Estimates from a network trained on simulations for real and hypothetical materials (not first-principles results):

| formula | theory | remark | threshold shift [V] |
|---|---|---|---|
| a-SiO2/a-HfO2 (oxide layer: 50% Ce + 50% Dy) | ML-r²SCAN | a learned potential made the glass; this method failed a lab check; the HfO2 is largely crystalline | -0.445 |
| a-SiO2/a-HfO2 (oxide layer: 75% La + 25% Sc) | ML-r²SCAN | a learned potential made the glass; this method failed a lab check; the HfO2 is largely crystalline | -0.540 |
| a-SiO2/a-HfO2 (oxide layer: 75% Y + 25% V) | ML-r²SCAN | a learned potential made the glass; this method failed a lab check; the HfO2 is largely crystalline | -0.314 |
| a-SiO2/a-HfO2 (oxide layer: 75% Gd + 25% Eu) | ML-r²SCAN | a learned potential made the glass; this method failed a lab check; the HfO2 is largely crystalline | -0.451 |
| a-SiO2/a-HfO2 (oxide layer: 75% V + 25% B) | ML-r²SCAN | a learned potential made the glass; this method failed a lab check; the HfO2 is largely crystalline | -0.206 |
| amorphous SiO2/HfO2 with an oxide layer of 50% Al and 50% Tc | ML-r²SCAN | a learned potential made the glass; this method failed a lab check; the HfO2 is largely crystalline | -0.043 |
| a-SiO2/a-HfO2 (oxide layer: 50% Sr + 50% Tm) | ML-r²SCAN | a learned potential made the glass; this method failed a lab check; the HfO2 is largely crystalline | -0.756 |
| a-SiO2/a-HfO2 (oxide layer: 50% Eu + 50% Sc) | ML-r²SCAN | a learned potential made the glass; this method failed a lab check; the HfO2 is largely crystalline | -0.275 |
| a-SiO2/a-HfO2 (oxide layer: 50% Mo + 50% Ge) | ML-r²SCAN | a learned potential made the glass; this method failed a lab check; the HfO2 is largely crystalline | -0.181 |
| a-SiO2/a-HfO2 (oxide layer: 50% Ca + 50% Na) | ML-r²SCAN | a learned potential made the glass; this method failed a lab check; the HfO2 is largely crystalline | -1.264 |
| amorphous SiO2/HfO2 with an oxide layer of P, at 10.9×10¹⁴ cations/cm² | ML-r²SCAN | a learned potential made the glass; this method failed a lab check; the HfO2 is largely crystalline | -0.478 |
| a-SiO2/a-HfO2 (oxide layer: 75% Sr + 25% Ce) | ML-r²SCAN | a learned potential made the glass; this method failed a lab check; the HfO2 is largely crystalline | -0.912 |
| a-SiO2/a-HfO2 (oxide layer: 75% V + 25% Sr) | ML-r²SCAN | a learned potential made the glass; this method failed a lab check; the HfO2 is largely crystalline | -0.470 |
| a-SiO2/a-HfO2 (oxide layer: 50% Ba + 50% Cs) | ML-r²SCAN | a learned potential made the glass; this method failed a lab check; the HfO2 is largely crystalline | -1.845 |
| amorphous SiO2/HfO2 with an oxide layer of 75% Sn and 25% Ga | ML-r²SCAN | a learned potential made the glass; this method failed a lab check; the HfO2 is largely crystalline | 0.019 |
| a-SiO2/a-HfO2 (oxide layer: 75% Pm + 25% Sn) | ML-r²SCAN | a learned potential made the glass; this method failed a lab check; the HfO2 is largely crystalline | -0.437 |